These calculated values have been blurred a little, so none is exact

According to approximate DFT-HSE06, the C-Ti pair (C$_\text{O}$–Ti$_\text{Al}$) in corundum (alumina) (remark: C_O–Ti_Al(+7) may not be converged; the host may rearrange around C_O–Ti_Al(+7); C_O(+6) may not be converged) has a pairing energy (C$_\text{O}^{+6}$ + Ti$_\text{Al}^{+1}$ -> (C$_\text{O}$-Ti$_\text{Al}$)$^{+7}$, isolated defects minus complex) of -2.29 eV.
At the approximate DFT-HSE06 level, the Ge-S pair (Ge$_\text{C}$–S$_\text{C}$) in cubic diamond (carbon) shows a pairing energy (Ge$_\text{C}^{0}$ + S$_\text{C}^{0}$ -> (Ge$_\text{C}$-S$_\text{C}$)$^{0}$, isolated defects minus complex) of -0.24 eV.